Estimates, from a fitted model

For each compound: ML-estimated volume per atom [Å^3]; ML-estimated bulk modulus K [GPa]; ML-estimated total thermal conductivity [W/m·K]; ML-estimated highest phonon frequency [cm⁻¹]; ML-estimated characteristic Debye temperature [K]
VPd2Sn is 15.81 147 8.5 197 205
K8Al3RbP6 (Pnma) is 29.3 23.1 1.02 455 244
SrGeAs is 26.3 48.3 8.1 257 260
LiPb2 is 25.0 35.0 36.9 194 119
AlB0.9Au0.1Ti is 12.52 149 29.0 701 655
Cs5Zn2I4Br5 is 42.4 10.5 0.451 189 106
SbH13N3ClO8 is 9.47 19.9 0.97 3516 321
HfSe6O6 is 18.67 27.8 1.71 697 218